All values below are estimates from a machine-learned model of what the named method would give, not calculations or measurements. Some random noise has been added.

Method: surrogate r2SCAN; property: segregation energy (dopant energy at the best interface site minus that inside the semiconductor); structure: substitutional S where Al meets Si(111) (remark: an idealized interface); value: -2.0 eV.
The value we adopt for the surrogate r2SCAN best-site segregation energy (interface minus semiconductor interior) of Ta on Si(110) with a single Pt interstitial at the interface (remark: an idealized interface) is -3.5 eV.
Surrogate r2SCAN puts the best-site segregation energy (interface minus semiconductor interior) for Sn substituting for Si located at the Si(001)/amorphous Ga0.7La0.3O1.5 boundary (remark: an idealized interface; a learned potential made the glass) at about -0.15 eV.
Entry for RhIn (relaxed from COD 1539275) on Si(001) with B on a host lattice site at the interface (remark: an idealized interface): surrogate r2SCAN interfacial dopant segregation energy = about -0.9 eV.
The surrogate r2SCAN value of the interface segregation energy (lowest-energy interface site minus semiconductor bulk site) for a substitutional Sb atom at the junction of V (bcc) and Si(110) (remark: an idealized interface) is -0.61 eV.
This section concerns substitutional B on the Si site at the plane of contact between NbRh3 and Si(001) (remark: an idealized interface), whose minimum segregation energy (interface minus semiconductor interior, at the most favourable site) in surrogate r2SCAN is -1.01 eV.
Q: What is the surrogate r2SCAN segregation energy (minimum dopant energy over interface sites minus its energy within the semiconductor) for the P_Si substitutional defect placed at the NiGe (MnP type)-on-SiGe(110) interface (remark: an idealized interface)? A: -0.70 eV.
According to surrogate r2SCAN, the segregation energy for an interstitial Pd atom at the interface between Li and SiGe(001) (remark: an idealized interface) equals -1.9 eV.
Next is substitutional Ga in the interfacial region of MnSi (FeSi type)/SiGe(001) (remark: an idealized interface), where surrogate r2SCAN puts the minimum segregation energy (interface minus semiconductor interior, at the most favourable site) at about -0.5 eV.
We report the surrogate r2SCAN interfacial segregation energy (energy at the preferred interface site, taking the semiconductor interior as zero) for Rh2Sn (relaxed from COD 1522864) on Si(111) with Be at a site normally held by Si at the interface (remark: an idealized interface) as -1.8 eV.
The surrogate r2SCAN data give the energy of segregation (dopant at the optimal interface site minus dopant in the semiconductor) for HfGe on Si(111) with one Mo atom in an interstitial position at the interface (remark: an idealized interface) as about -3.8 eV.
For Zn on a host lattice site placed at the Mo-on-Ge(111) interface (remark: an idealized interface), the segregation energy expected from surrogate r2SCAN is -0.9 eV.
